Values estimated by a neural network

With ML-DFT-r2SCAN, we obtain for BaEu$_2$PtO$_5$ [#127] a volume scaling exponent of the magnetic moment of 0.09.
With ML-DFT-r2SCAN, we obtain for KGd$_4$TlPd$_2$ [#113] a volume scaling exponent of the magnetic moment of -0.02.
With ML-r2SCAN+U, we obtain for CsCuMo$_3$O$_{10}$ [#62] a volume scaling exponent of the magnetic moment of 0.02.
Calculations on Ba$_6$Co$_5$Ni [#65] with ML-DFT-r2SCAN yield a volume scaling exponent of the magnetic moment of 0.46.
Calculations on Ce$_2$Te$_4$O$_{11}$ [#1] with ML-r2SCAN+U yield a volume scaling exponent of the magnetic moment of 0.04.
Calculations on BaCr$_2$Se$_4$ [#59] with ML-r2SCAN+U yield a volume scaling exponent of the magnetic moment of 0.31.
Calculations on CaMnSeO$_4$ [#11] with ML-r2SCAN+U yield a volume scaling exponent of the magnetic moment of 0.05.
With ML-DFT-r2SCAN, we obtain for Pd$_3$CuGa$_4$ [#146] a volume scaling exponent of the magnetic moment of 1.00.
With ML-DFT-r2SCAN, we obtain for Y$_4$Zr$_2$Si$_8$Sb$_3$Ir$_8$Au [#8] a volume scaling exponent of the magnetic moment of 1.89.
Calculations on double perovskite Ca$_2$CrReO$_6$ with ML-r2SCAN+U yield a volume scaling exponent of the magnetic moment of 0.34.
Calculations on Ba$_{10}$Mn$_4$VTeO$_{19}$ [#129] with ML-r2SCAN+U yield a volume scaling exponent of the magnetic moment of 0.22.
With ML-DFT-r2SCAN, we obtain for ScIr4Ge2 [Cmme] a volume scaling exponent of the magnetic moment of 3.50.
With ML-r2SCAN+U, we obtain for MgCrNaF6 [Cc] a volume scaling exponent of the magnetic moment of 0.02.
Calculations on Ba$_2$NbGaMo$_2$O$_{10}$ [#149] with ML-r2SCAN+U yield a volume scaling exponent of the magnetic moment of 0.25.
With ML-r2SCAN+U, we obtain for Pb2CoNbO6 [P21/c] a volume scaling exponent of the magnetic moment of 0.08.
Calculations on C$_{12}$H$_{14}$CoF$_2$I$_2$O$_8$ [#12] with ML-r2SCAN+rVV10 yield a volume scaling exponent of the magnetic moment of -0.05.
With ML-DFT-r2SCAN, we obtain for Ti$_4$Co$_3$C [#166] a volume scaling exponent of the magnetic moment of 1.99.
Calculations on CaFeIn [#189] with ML-DFT-r2SCAN yield a volume scaling exponent of the magnetic moment of 0.40.
Calculations on CrSb(AsO$_4$)$_2$ [#11] with ML-r2SCAN+U yield a volume scaling exponent of the magnetic moment of 0.06.
Calculations on Ba2Ru3O9 [I23] with ML-DFT-r2SCAN yield a volume scaling exponent of the magnetic moment of 0.52.
With ML-DFT-r2SCAN, we obtain for Y4FeGa3 [P4/mmm] a volume scaling exponent of the magnetic moment of 0.82.
Calculations on Ni$_7$Si$_8$ [#10] with ML-DFT-r2SCAN yield a volume scaling exponent of the magnetic moment of 2.35.
With ML-r2SCAN+rVV10, we obtain for NiAuTe [#11] a volume scaling exponent of the magnetic moment of 4.25.
With ML-DFT-r2SCAN, we obtain for Mg$_2$NiRh$_5$C$_2$ [#127] a volume scaling exponent of the magnetic moment of 1.10.
With ML-DFT-r2SCAN, we obtain for Ti6In2Ir6Au [P3221] a volume scaling exponent of the magnetic moment of 2.10.
Calculations on NiMnAu$_2$O$_6$ [#15] with ML-r2SCAN+U yield a volume scaling exponent of the magnetic moment of 0.39.
With ML-DFT-r2SCAN, we obtain for CuRuWO6 [C2/c] a volume scaling exponent of the magnetic moment of 0.22.
Calculations on FeNAs [#11] with ML-DFT-r2SCAN yield a volume scaling exponent of the magnetic moment of 1.41.
With ML-DFT-r2SCAN, we obtain for BaPdCuO₆ [Cmmm] a volume scaling exponent of the magnetic moment of 0.40.
Calculations on BaCu(SeO3)F2 [Pbcm] with ML-DFT-r2SCAN yield a volume scaling exponent of the magnetic moment of 0.05.
Calculations on BiOsO$_4$ [#63] with ML-DFT-r2SCAN yield a volume scaling exponent of the magnetic moment of 0.50.
Calculations on SrCeGa2 [R3m] with ML-DFT-r2SCAN yield a volume scaling exponent of the magnetic moment of 0.33.